Approximate values from a learned model for known or invented materials (not calculations).

an InSb/In0.875Al0.125As0.875Sb0.125 heterostructure, (001) orientation, at the in-plane lattice constant of GaAs was studied in ML-HSE06 with spin–orbit coupling (remark: this method failed a lab check), where its VBM of InSb relative to In0.875Al0.125As0.875Sb0.125 equals 1.00 eV.

Within ML-r²SCAN, amorphous Al40W27Si19P14 oxide (remark: a learned potential made the glass) is found to have a static relative permittivity εr of 5.99.

Within ML-r2SCAN+rVV10 with HSE06 band edges, a Na interstitial defect in Rb2AgNbS4 (Fddd, no. 70) (growth conditions most conducive to defect formation) (remark: further charges may be stable) is found to have a formation energy with the Fermi level at midgap of 1.09 eV.

Within ML-PBEsol with spin–orbit coupling, La8Al2Sn (Immm, no. 71) is found to have a bulk resistivity at room temperature of 157 μΩ·cm.

The (001) surface of C7H6InCsO3S2 (P212121) was studied in ML-r2SCAN+rVV10, where its specific surface energy equals 0.18 J/m².

Al3SiGe4Te4 (Cmc21, no. 36) was studied in ML-r²SCAN, where its conduction-band effective mass equals 0.60 m_e.

Sr7Ga4Al (P-3m1, no. 164) was studied in ML-r²SCAN, where its plasma frequency ωp equals 2.36 eV.

Within ML-HSE06, a Cr-for-Mg substitution in MgCd7Te8 (F-43m, no. 216) (remark: further charges may be stable) is found to have a charge-state transition level (0/−) referenced to the VBM of 1.36 eV.

Within ML-r2SCAN+rVV10 with HSE06 band edges, monolayer PbI2 on Ru(11-20) (remark: this method failed a lab check) is found to have an n-type barrier height of 0.65 eV.

Within ML-r²SCAN, amorphous SiO2/HfO2 with an oxide layer of 50% Ac and 50% Ra (remark: a learned potential made the glass; this method failed a lab check; the HfO2 is largely crystalline) is found to have a Vt shift of -0.861 V.

TbWO4(201) (Cmmm, no. 65) (from the bulk band edges) was studied in ML-r2SCAN+U (remark: 4f levels left out), where its IP equals 5.16 eV.

Fr2S (P63/mmc, no. 194) was studied in ML-r2SCAN+rVV10, where its heat of formation equals -1.13 eV atom⁻¹.

Within ML-r2SCAN+rVV10, amorphous Ag83Ba11Zn6 oxide (remark: a learned potential made the glass) is found to have a formation energy relative to the pure elements of -0.73 eV atom⁻¹.

Within ML-r²SCAN, Ag alloyed with Mn (T = 600 K) is found to have a Gibbs free energy of grain boundary segregation of -0.01 eV.

amorphous Si75Mg13Ti12 oxynitride with 33% N was studied in ML-HSE06 (remark: a learned potential made the glass), where its predicted electronic gap counting tail states equals 3.19 eV.

Within ML-r2SCAN+rVV10, amorphous Fe53Ta47 oxide (remark: a learned potential made the glass) is found to have a Young's modulus E of 90 GPa.

Within ML-r²SCAN, ZrNb8 (P-31m, no. 162) is found to have a predicted bandgap energy of 0.00 eV.

A neutral vacancy on the Rh sublattice in YRh4Pt4 (P42/nmc, no. 137) (under rhodium-rich conditions) was studied in ML-r²SCAN, where its defect formation enthalpy ΔHf equals 0.96 eV.

Within an ML model of the study of a defect (r2SCAN+rVV10, against HSE06's band edges), a H interstitial defect in Nb4FeOs3Sb4 (P-43m, no. 215) (remark: further charges may be stable) is found to have a defect formation enthalpy at mid-gap EF under the growth conditions most favourable to the defect of 1.15 eV.

ScFeCoP2 (I-4m2, no. 119) was studied in ML-r²SCAN, where its heat of formation equals -0.89 eV atom⁻¹.

amorphous CoGeSb (atomic ratio Co:Ge:Sb = 43:20:37) was studied in ML-r2SCAN+rVV10 (remark: a learned potential made the glass), where its Young's modulus E equals 71 GPa.

Zn2Bi3Sb3Te2 (Cmc21, no. 36) was studied in ML-r2SCAN+rVV10, where its K0 equals 37.2 GPa.

an InAsP (P fraction 0.9375)/AlGaSb (Al fraction 0.5625) heterostructure, (001) orientation, at the in-plane lattice constant of InP was studied in ML-HSE06 with spin–orbit coupling (remark: this method failed a lab check), where its VBM of InAs0.0625P0.9375 relative to Al0.5625Ga0.4375Sb equals -1.03 eV.

Within ML-r2SCAN+rVV10, amorphous In32La34Se34 (remark: a learned potential made the glass) is found to have a mass per unit volume of 6.15 g cm⁻³.